Predictions of a model fitted to DFT (not first-principles results)

FrBrO3 in #161, (11-23) surface by ML-r²SCAN -> surface energy per unit area 0.21 J m-2
single-layer ZrNCl on a ZrC(100) electrode by ML-r2SCAN+rVV10 -> energy per unit area to separate the interface into unrelaxed slabs 0.52 J m-2
Zn4O3S in #215, S_Zn by ML-DD-RSH-CAM (remark: further charges may be stable) -> E(1+/0) - E_VBM 1.64 eV
monolayer GeS on ZrC(100) by ML-r2SCAN+rVV10 -> energy per unit area to separate the interface into unrelaxed slabs 1.03 J m-2
trigonal Ta2N(11-2-1) on top of orthorhombic Pd7Se4(010), lattice match 3 by ML-r2SCAN+rVV10 (remark: this method failed a lab check) -> W_sep 3.56 J m-2
AgRh3Zr8 in #123 by ML-r²SCAN -> bulk modulus K 131 GPa
orthorhombic NiSi(001) on top of cubic MgO(100) by ML-r2SCAN+rVV10 (remark: this method failed a lab check) -> W_sep 1.03 J m-2
cubic Tl2PtCl6(111)/hexagonal WSe2(0001), lattice match 2 by ML-r2SCAN+rVV10 with HSE06 band edges -> valence-band offset (Tl2PtCl6 minus WSe2) -2.08 eV